These calculated values have been blurred a little, so none is exact

Calculations on the N_S-H_i pair in 2H-WS2 with approximate HSE06 yield a binding energy of the complex formed via N_S(-1) + H_i(+1) → N_S–H_i(0) of 2.37 eV. With approximate HSE06, we obtain for the H interstitial adjacent to the Cd-on-Ga substitution in wurtzite GaN a binding energy (positive if they attract) (Cd_Ga(-1) + H_i(+1) → Cd_Ga–H_i(0)) of 1.35 eV.